Predictions of a model fitted to DFT for known or invented materials:

When Cmme Pb2OClF(001) on Pnma MoO3(100) is calculated with ML-r2SCAN+rVV10 with HSE06 band edges, the valence offset (film less substrate) is 2.37 eV. When rhombohedral Ge2Sb2WN6O27 (R-3, No. 148) is calculated with ML-r2SCAN meta-GGA, the estimated band gap is 3.02 eV. When a monoclinic lanthanum zirconium fluoride LaZrF7(100) slab (P21/c, No. 14) (from the bulk band edges) is calculated with ML-r2SCAN meta-GGA, the ionization potential is 10.46 eV. When amorphous Ta36Zr27Ge21Ti16 oxide is calculated with ML-r2SCAN meta-GGA (remark: a learned potential made the glass), the static dielectric constant is 17.1.